ML-r2SCAN+rVV10 predicts that I4/mmm TaNi<sub>2</sub>(110)/Fm-3m CaF<sub>2</sub>(111) (remark: this method failed a lab check) has a work of separation of 0.8 J/m².

ML-hybrid DFT (HSE06) gives rhombohedral Sc<sub>3</sub>Zr<sub>5</sub>N<sub>8</sub> in R-3m a predicted band gap of 0.0 eV.

ML-DFT (r2SCAN) predicts that the monoclinic Sc<sub>4</sub>Sn<sub>2</sub>GeS<sub>5</sub>(10-1) surface in C2/m has a work function of 4.2 eV.

ML-DFT (r2SCAN) gives Co and Ta on each other's sites in Ta3Co3C in Fd-3m (charge: 0) an energy to exchange two nearby atoms of 1.3 eV.